# Values estimated by a neural network for possibly hypothetical materials

Formula	Functional	Remark	Conduction band discontinuity ΔEc (positive if higher in the second layer) [eV]
GaAs/In0.6875Al0.25Ga0.0625As0.9375P0.0625 interface grown on GaAs(001)	ML-HSE06 with spin–orbit coupling	this method failed a lab check	-0.21
Al0.75Ga0.25Sb/AlAs0.375Sb0.625 on AlP(001)	ML-HSE06 with spin–orbit coupling	this method failed a lab check	0.02
In0.375Al0.1875Ga0.4375As/In0.1875Al0.25Ga0.5625P on In0.375Al0.625As(001)	ML-HSE06 with spin–orbit coupling	this method failed a lab check	0.26
GaAs/Zn0.4375Mg0.5625S0.9375Te0.0625 interface grown on GaAs(001)	ML-HSE06 with spin–orbit coupling	this method failed a lab check	0.36
HgxZn1−xS (x = 0.5)/ZnxCd1−xS (x = 0.5625) interface grown on ZnSe(110)	ML-HSE06 with spin–orbit coupling	this method failed a lab check	0.67
ZnS0.3125Se0.6875/AlAs0.6875P0.0625Sb0.25 on InSb(110)	ML-HSE06 with spin–orbit coupling	this method failed a lab check	0.60
Mg0.25Zn0.75O/In0.1875Al0.0625Ga0.75N on ZnO(0001)	ML-HSE06 with spin–orbit coupling	this method failed a lab check	-0.45
AlAs1−xPx (x = 0.75)/AlAs1−xPx (x = 0.25) interface grown on GaP(001)	ML-HSE06 with spin–orbit coupling	this method failed a lab check	0.05
AlAs1−xSbx (x = 0.5625)/AlSb interface grown on AlSb(110)	ML-HSE06 with spin–orbit coupling	this method failed a lab check	0.39
InxAl1−xP (x = 0.75)/In0.4375Al0.5Ga0.0625As0.75Sb0.25 interface grown on InP(001)	ML-HSE06 with spin–orbit coupling	this method failed a lab check	-0.04
Ge/Al0.75Ga0.25As0.375Sb0.625 on GaAs0.5P0.5(110)	ML-HSE06 with spin–orbit coupling	this method failed a lab check	-0.26
AlxGa1−xN (x = 0.25)/In0.1875Al0.5625Ga0.25N interface grown on Cd0.0625Zn0.9375O(0001)	ML-HSE06 with spin–orbit coupling	this method failed a lab check	-0.10
In0.9375Al0.0625P/Zn0.375Cd0.25Mg0.375S0.125Se0.875 on InP(001)	ML-HSE06 with spin–orbit coupling	this method failed a lab check	0.21
InxGa1−xSb (x = 0.1875)/In0.8125Al0.0625Ga0.125Sb interface grown on GaSb(001)	ML-HSE06 with spin–orbit coupling	this method failed a lab check	0.00
ZnxCd1−xSe (x = 0.25)/GaP1−xSbx (x = 0.75) interface grown on InAs(001)	ML-HSE06 with spin–orbit coupling	this method failed a lab check	0.37
In0.0625Al0.625Ga0.3125As0.875Sb0.125/AlP1−xSbx (x = 0.5625) interface grown on AlAs0.1875P0.8125(001)	ML-HSE06 with spin–orbit coupling	this method failed a lab check	-0.35
ZnxCd1−xSe (x = 0.1875)/Zn0.5Mg0.5Se0.5Te0.5 interface grown on InP(001)	ML-HSE06 with spin–orbit coupling	this method failed a lab check	1.15
Si1−xGex (x = 0.15625)/Si1−xGex (x = 0.53125) interface grown on Si0.75Ge0.25(001)	ML-HSE06 with spin–orbit coupling	this method failed a lab check	0.22
AlxGa1−xAs (x = 0.6875)/InxAl1−xP (x = 0.0625) interface grown on GaAs(001)	ML-HSE06 with spin–orbit coupling	this method failed a lab check	-0.54
GaSb/Hg0.125Cd0.875Se on GaSb(001)	ML-HSE06 with spin–orbit coupling	this method failed a lab check	-0.75
Al0.75Ga0.25As/In0.75Al0.25P on GaAs(001)	ML-HSE06 with spin–orbit coupling	this method failed a lab check	-0.07
ZnxCd1−xSe (x = 0.25)/AlAs1−xSbx (x = 0.5625) interface grown on InP(001)	ML-HSE06 with spin–orbit coupling	this method failed a lab check	0.98
InxGa1−xAs (x = 0.375)/In0.25Al0.4375Ga0.3125As interface grown on In0.25Al0.75As(001)	ML-HSE06 with spin–orbit coupling	this method failed a lab check	0.50
In0.75Al0.25As0.875Sb0.125/In0.1875Al0.8125As0.1875Sb0.8125 on GaSb(001)	ML-HSE06 with spin–orbit coupling	this method failed a lab check	1.09